Estimated by a model fitted to DFT

formula & method & remark & result \\
\hline
TmAu(110) (Pm$\bar{3}$m) on aluminum phosphide (110) (F$\bar{4}$3m) & ML-estimated r2SCAN+rVV10 & this method failed a lab check: work of separation & work of separation (WoS) 1.81 J/m^2 \\
Immm Nb3B4(001) on Fm-3m CeO2(111) & ML-estimated r2SCAN+rVV10 & this method failed a lab check: work of separation & work of separation (WoS) 3.08 J/m^2 \\
P63/mmc NiSb(10-11) on C2/c Cu6Sn5(001) & ML-estimated r2SCAN+rVV10 & - & work of separation (WoS) 2.16 J/m^2 \\
vanadium(110)/B-terminated scandium diboride (11$\bar{2}$1) (aluminium diboride structure) stack & ML-estimated r2SCAN+rVV10 & this method has passed no lab check, and failed one on pairs that react & interfacial cleavage energy 5.3 J/m^2 \\